Estimated by a model fitted to DFT

estimated HSE06 run on bixbyite In2O3 (Ia-3, #206), substitutional Si on the In site adjacent to an In-on-O antisite defect finished: binding energy E_b (positive = bound) for (In_{O}-Si_{In})⁰ from In_{O}¹⁻ + Si_{In}¹⁺ = 1.92 eV
estimated HSE06 run on monoclinic Ga2O3, N in an interstitial position adjacent to substitutional Mo on the Ga site (remark: shallow levels aren't counted) finished: (2+/1+) thermodynamic transition level above the valence band edge = 1.88 eV
estimated HSE06 run on Si, native Si interstitial adjacent to a native Si interstitial finished: binding energy E_b (positive = bound) for (Si_{i}-Si_{i})¹⁺ from Si_{i}⁰ + Si_{i}¹⁺ = 3.39 eV
surrogate HSE06 run on polar orthorhombic HfO2 (Pca2_1, #29), H in an interstitial position adjacent to substitutional Nb on the Hf site finished: binding energy E_b (positive = bound) for (Nb_{Hf}-H_{i})⁵⁻ from Nb_{Hf}⁴⁻ + H_{i}¹⁻ = 0.02 eV
ML-estimated HSE06 run on monoclinic ZrO2, substitutional Si on the Zr site adjacent to substitutional Ga on the O site (remark: shallow levels aren't counted) finished: (1+/0) thermodynamic transition level above the valence band edge = 3.19 eV
ML-predicted HSE06 run on MgO, Cu in an interstitial position adjacent to substitutional C on the O site finished: binding energy E_b (positive = bound) for (C_{O}-Cu_{i})⁷⁺ from C_{O}⁵⁺ + Cu_{i}²⁺ = -2.32 eV
ML-predicted HSE06 run on alpha-quartz SiO2, vacancy on the O sublattice adjacent to substitutional Zn on the Si site (remark: shallow levels aren't counted) finished: (1+/0) thermodynamic transition level above the valence band edge = 1.65 eV
estimated HSE06 run on α-Al2O3 (R-3c, #167), F in an interstitial position adjacent to substitutional Sn on the Al site finished: binding energy E_b (positive = bound) for (Sn_{Al}-F_{i})¹⁺ from Sn_{Al}¹⁺ + F_{i}⁰ = 0.18 eV
surrogate r2SCAN run on TiN, diffusion of the Be_{Ti}-V_{Ti} complex finished: migration barrier = 3.06 eV
surrogate HSE06 run on 3C-SiC (F-43m, #216), substitutional vanadium on the C site adjacent to substitutional B on the C site finished: binding energy E_b (positive = bound) for Fermi energy at mid-gap = 0.71 eV
estimated HSE06 run on Ge, Be in an interstitial position adjacent to Au at a substitutional site finished: binding energy E_b (positive = bound) for (Au_{Ge}-Be_{i})¹⁻ from Au_{Ge}¹⁻ + Be_{i}⁰ = 1.46 eV
ML-estimated HSE06 run on ZnO, F in an interstitial position adjacent to substitutional Ca on the Zn site finished: binding energy E_b (positive = bound) for (Ca_{Zn}-F_{i})⁰ from Ca_{Zn}⁰ + F_{i}⁰ = 0.59 eV
ML-estimated HSE06 run on HfZrO4 (Pc), Li on Hf's site next to Si on Hf's site, an ordered alloy (remark: shallow levels aren't counted) finished: (0/1-) thermodynamic transition level above the valence band edge = 1.17 eV
estimated HSE06 run on GaN, O in an interstitial position adjacent to substitutional F on the N site finished: binding energy E_b (positive = bound) for Fermi energy at the valence band edge = 0.29 eV
ML-estimated HSE06 run on Cu2O (Pn-3m), Ti on Cu's site next to a vacancy of Cu finished: binding energy E_b (positive = bound) for Fermi energy at mid-gap = 0.84 eV
estimated HSE06 run on AlN, substitutional Te on the N site adjacent to substitutional O on the N site (remark: shallow levels aren't counted) finished: (2+/0) thermodynamic transition level above the valence band edge = 4.24 eV
estimated HSE06 run on InGaZnO4 (P2/m), Ga on Zn's site next to La on Zn's site, an ordered alloy finished: binding energy E_b (positive = bound) for (Ga_{Zn}-La_{Zn})²⁺ from Ga_{Zn}¹⁺ + La_{Zn}¹⁺ = -0.26 eV
ML-estimated HSE06 run on C (Fd-3m), Sb on C's site next to interstitial Fe finished: binding energy E_b (positive = bound) for (Sb_{C}-Fe_{i})³⁺ from Sb_{C}¹⁺ + Fe_{i}²⁺ = -1.41 eV
ML-predicted HSE06 run on wurtzite BeO (P63mc), In on Be's site next to Nb on Be's site (remark: shallow levels aren't counted) finished: (1-/2-) thermodynamic transition level above the valence band edge = 8.06 eV
ML-estimated HSE06 run on 2H-MoS2 (P6_3/mmc, #194), Li in an interstitial position adjacent to a vacancy on the Mo sublattice (remark: shallow levels aren't counted) finished: (0/1-) thermodynamic transition level above the valence band edge = 0.3 eV
ML-estimated HSE06 run on HfSiO4 (I41/amd), Be on Si's site next to C on Si's site finished: binding energy E_b (positive = bound) for (Be_{Si}-C_{Si})²⁺ from Be_{Si}¹⁺ + C_{Si}¹⁺ = 0.69 eV